Machine-learning estimates, not calculations

According to ML-r2SCAN+rVV10, PtCoO<sub>2</sub> (0001) with a PrB<sub>6</sub> (111) overlayer has an interface separation energy of 4.9 J/m². At the ML-r2SCAN+rVV10 level, HfS<sub>3</sub> (001) with a SrGd<sub>2</sub>O<sub>4</sub> (001) overlayer shows an interface separation energy of 0.53 J/m². At the ML-r2SCAN+rVV10 level, Fd-3m LuIr2(100) on Cmcm Ta3N5(110) (remark: this method failed a lab check: work of separation) shows an interface separation energy of 3.04 J/m². According to ML-r2SCAN+rVV10, ZrS<sub>3</sub> (001) with an YSi (010) overlayer (remark: this method failed a lab check: work of separation) has an interface separation energy of 1.78 J/m². At the ML-r2SCAN+rVV10 level, YbSi<sub>2</sub> (11-21) with an Ag (110) overlayer shows an interface separation energy of 1.74 J/m². According to ML-r2SCAN+rVV10, I4/mcm CoSn2(110) on Fm-3m Li3Sb(111) (remark: this method failed a lab check: work of separation) has an interface separation energy of 1.07 J/m². At the ML-r2SCAN+rVV10 level, P6/mmm BaAg5(10-10) on Pnma GeSe(100) (remark: this method failed a lab check: work of separation) shows an interface separation energy of 1 J/m². At the ML-r2SCAN+rVV10 level, Os (10-11) with a VIr<sub>3</sub> (111) overlayer shows an interface separation energy of 5.85 J/m². According to ML-r2SCAN+rVV10, Mg (10-11) with a Bi<sub>3</sub>Se<sub>4</sub> (0001) overlayer has an interface separation energy of 1.89 J/m². At the ML-r2SCAN+rVV10 level, LuPd (110) with a TaB<sub>2</sub> (10-11) overlayer shows an interface separation energy of 2.92 J/m². According to ML-r2SCAN+rVV10, AlAs (110) with a perovskite CaSnO<sub>3</sub> (001) overlayer has an interface separation energy of 2.02 J/m². At the ML-r2SCAN+rVV10 level, P21/m TaS3(10-1) on I41/a CaMoO4(112) (remark: this method failed a lab check: work of separation) shows an interface separation energy of 0.34 J/m². At the ML-r2SCAN+rVV10 level, P-31m Ta2N(10-10) on Fm-3m LaSb(100) shows an interface separation energy of 2.02 J/m². At the ML-r2SCAN+rVV10 level, Pnma Ni2Si(101) on P-3m1 BaMg2Sb2(10-11) (remark: this method failed a lab check: work of separation) shows an interface separation energy of 1.44 J/m². According to ML-r2SCAN+rVV10, P41212 Ti5Si4(101) on P3121 BiPO4(10-10) (remark: this method failed a lab check: work of separation) has an interface separation energy of 1.81 J/m². According to ML-r2SCAN+rVV10, Ti<sub>5</sub>Si<sub>4</sub> (001) with a Li (100) overlayer has an interface separation energy of 2 J/m².